Estimated by a model fitted to DFT

Task: estimate the ML-r2SCAN+rVV10 result for hexagonal MgB2(0001) grown on monoclinic Co2Al9(101).
Answer: work of separation per unit area 4.08 J m⁻²